{"compound": "Ga3VO6", "space_group": "R3", "method": "ML-r2SCAN+U", "modulus of rigidity [GPa]": 87}
{"compound": "YCr2F6", "space_group": "Immm", "method": "ML-r²SCAN", "modulus of rigidity [GPa]": 28}
{"compound": "ErGaB4", "space_group": "I4/mmm", "method": "ML-r²SCAN", "modulus of rigidity [GPa]": 104}
{"compound": "Ta2NbPt3", "space_group": "Pmma", "method": "ML-r²SCAN", "modulus of rigidity [GPa]": 123}